Machine-learning estimates, not calculations

ML-predicted HSE06 run on MgO in Fm-3m, Sb migration by the vacancy mechanism, rock-salt, on Mg's site, paired with a vacancy of Mg, charge +1 finished: rate-limiting migration barrier = 3.39 eV